ML estimates for known or invented materials:

Cs₂SnSb₂S₆ (P-3)
functional: ML-G0W0 with spin-orbit coupling
estimated band gap Eg: 2.33 eV

Hf2SeS5 (Pm)
functional: ML-HSEsol
estimated band gap Eg: 1.64 eV

Si₃B₃O₉N (R3)
functional: ML-HSE06
estimated band gap Eg: 7.38 eV

LaFeO (P2/c)
functional: ML-HSE06
estimated band gap Eg: 0.00 eV

Zn₂SbN₃ (Cmc2₁)
functional: ML-HSE06
estimated band gap Eg: 1.59 eV

Pd₂Se₃ (C2/m)
functional: ML-HSE06
estimated band gap Eg: 0.00 eV

NaAg2SbS4 (C2221)
functional: ML-HSE06
estimated band gap Eg: 1.43 eV

NaMg₂InS₄ (I-4)
functional: ML-HSE06+D3
estimated band gap Eg: 3.62 eV

Bi2SiSe5 (R-3m)
functional: ML-HSE06
estimated band gap Eg: 0.18 eV

TlGaHg₄Cl₁₀ (P312)
functional: ML-HSE06
estimated band gap Eg: 3.56 eV

NaTl(SO₄)₂ (C2/m)
functional: ML-HSE06
estimated band gap Eg: 3.73 eV

Ag₂LiAlSb₂ (Ibam)
functional: ML-HSE06
estimated band gap Eg: 0.12 eV

NaCuUSe₃ (Cmcm)
functional: ML-HSE06
estimated band gap Eg: 1.92 eV

La₂Pd₄Ge₃P (P-4m2)
functional: ML-HSE06
estimated band gap Eg: 0.00 eV

KU₂O₆ (Fm-3m)
functional: ML-HSE06
estimated band gap Eg: 2.67 eV

AgC3O3N3H3Cl (P63/mmc)
functional: ML-HSE06
estimated band gap Eg: 4.48 eV

hexagonal perovskite CsCuCl₃ (P6₁22)
functional: ML-HSE06
estimated band gap Eg: 2.73 eV

Mn₃Zn₃Os₂O₈ (Cc)
functional: ML-HSE06
estimated band gap Eg: 1.53 eV

Ti₄Ir₅Zn (P4/mmm)
functional: ML-HSE06
estimated band gap Eg: 0.00 eV

Ag₃NbSe₄ (I-43m)
functional: ML-G0W0 with spin-orbit coupling
estimated band gap Eg: 2.18 eV

RbCrP2S7 (C2)
functional: ML-HSE06+D3
estimated band gap Eg: 3.16 eV

CaDyBi3Si3O13 (P-3)
functional: ML-HSE06
remark: 4f levels left out
estimated band gap Eg: 4.64 eV

SrB₂O₃(OH)₂ (Cm)
functional: ML-HSE06
estimated band gap Eg: 7.13 eV

ScBeAlC2 (P3m1)
functional: ML-GW (G0W0 from r2SCAN)
estimated band gap Eg: 1.22 eV